Learned estimates of DFT results for real and hypothetical materials (not calculations):

compound  symmetry  functional  ΔHf [eV/atom]
La2C  R-3m, rhombohedral  ML-r²SCAN  -0.2